# Estimates from a network trained on simulations for known or invented materials (not simulated directly)

Co(0001)/Sr-terminated orthorhombic perovskite-structured SrZrO₃(101) interface / ML-r²SCAN+rVV10 with HSE06 band edges / electron barrier 1.70 eV